# Properties predicted by machine learning for possibly hypothetical materials

A (100)-oriented surface of gadolinium osmium oxide (Gd3OsO7) (space group No. 38) (from the bulk band edges) was studied in ML-r²SCAN, where its ionization potential equals 3.8 eV.

Within ML-r²SCAN, Ti11Sn4Sb2Mo (space group No. 136) is found to have an energy of formation of -0.4 eV per atom.

Within ML-r2SCAN+rVV10 with HSE06 band edges, SrGa4(112)/Ba2ZnO3(001) (remark: this method failed a lab check) is found to have an electron barrier of 1.2 eV.

YSrVS4 (space group Cm) was studied in ML-r2SCAN+rVV10 (remark: without LO-TO splitting), where its top optical phonon equals 375 cm⁻¹.

BaLa3LuSi3O13 (space group No. 173) (at 300 K) was studied in ML-r2SCAN+U, where its isotopically pure lattice thermal conductivity equals 1.9 W/(m K).

Within ML-HSE06 with spin–orbit coupling, the In0.0625Al0.1875Ga0.75Sb/HgCdS (18.75% Hg) interface (substrate: GaSb(001)) (remark: this method failed a lab check) is found to have an electron barrier from the first layer into the second of -0.9 eV.

I4/m Ti4O5(001) on Fd-3m Gd2Ti2O7(110) was studied in ML-r2SCAN+rVV10 with HSE06 band edges (remark: this method failed a lab check; 4f levels left out), where its electron barrier equals 0.5 eV.

Within ML-r²SCAN, K on AlAs(001) is found to have an interface energy of 0.0 J/m².

Within ML-r2SCAN+rVV10 with HSE06 band edges, P42/mnm IrO2(110) on P4/nmm CaHCl(001) (remark: this method failed a lab check) is found to have an electron barrier of 3.4 eV.

Within ML-r2SCAN+rVV10 with HSE06 band edges, a film of FeSe2(101) on InS(101) is found to have a valence offset (film less substrate) of 0.3 eV.

Within ML-r²SCAN, tungsten iron boride (W4FeB4) (space group No. 12) is found to have an estimated band gap of 0.0 eV.

Within ML-r2SCAN+rVV10, melt-quenched amorphous 68.1Al2O3–26.9ZrO2–5SiO2 (mol%) (remark: a learned potential made the glass) is found to have a Young's modulus of 153 GPa.